According to ML-r²SCAN+rVV10 with HSE06 band edges, a hexagonal CaIn₂P₂(0001)/tetragonal AgGaS₂(110) junction has a valence band offset E_v(CaIn₂P₂) − E_v(AgGaS₂) of 1.26 eV.

According to ML-r²SCAN+rVV10 with HSE06 band edges, a rhombohedral RbLaS₂(0001)/trigonal Rb₂PtC₂(101̄0) junction has a valence band offset E_v(RbLaS₂) − E_v(Rb₂PtC₂) of -1.72 eV.

At the ML-r²SCAN+rVV10 with HSE06 band edges level, Fm-3m NaCl(110) on Fdd2 PtF4(110) shows a valence band offset E_v(NaCl) − E_v(PtF₄) of 0.30 eV.

According to ML-r²SCAN+rVV10 with HSE06 band edges, a cubic SnTe(100)/orthorhombic RbO(011) junction has a valence band offset E_v(SnTe) − E_v(RbO) of 0.52 eV.

At the ML-r²SCAN+rVV10 with HSE06 band edges level, a rhombohedral RbSmS₂(101̄4)/orthorhombic Ca₂SnO₄(111) junction (remark: 4f levels left out) shows a valence band offset E_v(RbSmS₂) − E_v(Ca₂SnO₄) of 1.43 eV.

At the ML-r²SCAN+rVV10 with HSE06 band edges level, an orthorhombic SiS₂(010)/stannite-type Cu₂CdGeTe₄(110) junction shows a valence band offset E_v(SiS₂) − E_v(Cu₂CdGeTe₄) of -2.05 eV.

According to ML-r²SCAN+rVV10 with HSE06 band edges, a tetragonal ZnGeAs₂(110)/monoclinic As₂Se₃(010) junction has a valence band offset E_v(ZnGeAs₂) − E_v(As₂Se₃) of 0.79 eV.

According to ML-r²SCAN+rVV10 with HSE06 band edges, a trigonal BeF₂(101̄0)/cubic BP(110) junction has a valence band offset E_v(BeF₂) − E_v(BP) of -6.31 eV.

At the ML-r²SCAN+rVV10 with HSE06 band edges level, a triclinic Fe₃Al₂Si₃(001)/sillenite-type Bi₁₂GeO₂₀(100) junction shows a valence band offset E_v(Fe₃Al₂Si₃) − E_v(Bi₁₂GeO₂₀) of 2.36 eV.

At the ML-r²SCAN+rVV10 with HSE06 band edges level, a trigonal ZrSe₂(0001)/rhombohedral BiAlO₃(112̄0) junction shows a valence band offset E_v(ZrSe₂) − E_v(BiAlO₃) of 1.52 eV.

At the ML-r²SCAN+rVV10 with HSE06 band edges level, R-3m CsICl2(01-12) on P42/mnm MgF2(110) shows a valence band offset E_v(CsICl₂) − E_v(MgF₂) of 4.17 eV.

According to ML-r²SCAN+rVV10 with HSE06 band edges, a tetragonal Bi₂O₂Se(112)/cubic InP(110) junction, coincidence cell 3 has a valence band offset E_v(Bi₂O₂Se) − E_v(InP) of -0.44 eV.

At the ML-r²SCAN+rVV10 with HSE06 band edges level, an orthorhombic MgTi₂O₅(001)/cubic PoO₂(111) junction shows a valence band offset E_v(MgTi₂O₅) − E_v(PoO₂) of -0.35 eV.

At the ML-r²SCAN+rVV10 with HSE06 band edges level, F-43m ZnTe(110) on Pbcn BiVO4(001) shows a valence band offset E_v(ZnTe) − E_v(BiVO₄) of 2.86 eV.

According to ML-r²SCAN+rVV10 with HSE06 band edges, Fm-3m CaSe(100) on P-3m1 CaMg2As2(0001), fit 2 has a valence band offset E_v(CaSe) − E_v(CaMg₂As₂) of -1.32 eV.

At the ML-r²SCAN+rVV10 with HSE06 band edges level, a rhombohedral CaPdF₆(011̄2)/rhombohedral ZnSnF₆(011̄2) junction shows a valence band offset E_v(CaPdF₆) − E_v(ZnSnF₆) of 0.77 eV.

According to ML-r²SCAN+rVV10 with HSE06 band edges, a half-Heusler LiAlGe(110)/tetragonal K₂PdCl₄(201) junction has a valence band offset E_v(LiAlGe) − E_v(K₂PdCl₄) of 2.70 eV.

At the ML-r²SCAN+rVV10 with HSE06 band edges level, a zircon GdVO₄(100)/hexagonal BeO(101̄0) junction (remark: 4f levels left out) shows a valence band offset E_v(GdVO₄) − E_v(BeO) of -0.68 eV.

According to ML-r²SCAN+rVV10 with HSE06 band edges, a tetragonal LuVO₄(100)/rhombohedral Ga₂O₃(101̄1) junction has a valence band offset E_v(LuVO₄) − E_v(Ga₂O₃) of -0.08 eV.

According to ML-r²SCAN+rVV10 with HSE06 band edges, a cubic Ca₃SnO(110)/tetragonal CdZnTe₂(100) [zincblende (110)] junction has a valence band offset E_v(Ca₃SnO) − E_v(CdZnTe₂) of 1.55 eV.

At the ML-r²SCAN+rVV10 with HSE06 band edges level, a cubic PbS(110)/rhombohedral Al₂O₃(011̄2) junction shows a valence band offset E_v(PbS) − E_v(Al₂O₃) of 3.28 eV.

At the ML-r²SCAN+rVV10 with HSE06 band edges level, a zircon GdVO₄(110)/polar orthorhombic ZrO₂(100) junction (remark: 4f levels left out) shows a valence band offset E_v(GdVO₄) − E_v(ZrO₂) of -0.42 eV.

According to ML-r²SCAN+rVV10 with HSE06 band edges, a rhombohedral Ga₃PO₇(112̄0)/rhombohedral MgCO₃(101̄4) junction has a valence band offset E_v(Ga₃PO₇) − E_v(MgCO₃) of 0.20 eV.

At the ML-r²SCAN+rVV10 with HSE06 band edges level, a cubic LaN(100)/cubic CaO(100) junction shows a valence band offset E_v(LaN) − E_v(CaO) of 2.36 eV.

According to ML-r²SCAN+rVV10 with HSE06 band edges, a cubic NbRuSb(100)/tetragonal SrHBr(001) junction has a valence band offset E_v(NbRuSb) − E_v(SrHBr) of 2.86 eV.

According to ML-r²SCAN+rVV10 with HSE06 band edges, an orthorhombic CuSbS₂(001)/tetragonal ZnP₂(001) junction has a valence band offset E_v(CuSbS₂) − E_v(ZnP₂) of -0.09 eV.

According to ML-r²SCAN+rVV10 with HSE06 band edges, a tetragonal FeGa₃(111)/tetragonal SnO₂(100) junction has a valence band offset E_v(FeGa₃) − E_v(SnO₂) of 2.84 eV.

At the ML-r²SCAN+rVV10 with HSE06 band edges level, a rhombohedral Ba₃W₂O₉(011̄2)/cubic La₂Hf₂O₇(110) junction shows a valence band offset E_v(Ba₃W₂O₉) − E_v(La₂Hf₂O₇) of -0.39 eV.

At the ML-r²SCAN+rVV10 with HSE06 band edges level, a monoclinic Lu₂WO₆(100)/tetragonal ZnCN₂(100) junction shows a valence band offset E_v(Lu₂WO₆) − E_v(ZnCN₂) of -1.43 eV.

At the ML-r²SCAN+rVV10 with HSE06 band edges level, Pnma LaInO3(110) on R-3c InF3(01-12) shows a valence band offset E_v(LaInO₃) − E_v(InF₃) of 3.48 eV.

According to ML-r²SCAN+rVV10 with HSE06 band edges, I4/mmm OsAl2(001) on Pnma Sr3SiO(010) has a valence band offset E_v(OsAl₂) − E_v(Sr₃SiO) of -0.67 eV.

According to ML-r²SCAN+rVV10 with HSE06 band edges, a cubic GaP(110)/monoclinic HfS₃(001) junction has a valence band offset E_v(GaP) − E_v(HfS₃) of 0.98 eV.